These calculated values have been blurred a little, so none is exact

formula	space group	system	functional	remark	result
monoclinic HfO2	P2_1/c	O_{i}-Sn_{Hf} associate	approximate HSE06	-	trap level Et − Ev (2+/+) 0.8 eV
β-Ga2O3	C2/m	H_{i}-Li_{Ga} associate	approximate HSE06	-	trap level Et − Ev (+/0) 1.25 eV
sapphire (Al2O3)	-	V_{Al}-C_{Al} associate	approximate HSE06	v_Al can rearrange into a lower defect	E_bind (positive if bound) for C_{Al}^{+} + V_{Al}^{-} ⇌ (C_{Al}-V_{Al})^{0} 2.16 eV
β-Si3N4	P6_3/m	P_{Si}-Hf_{Si} associate	approximate HSE06	-	E_bind (positive if bound) for Hf_{Si}^{0} + P_{Si}^{+} ⇌ (Hf_{Si}-P_{Si})^{+} 0.02 eV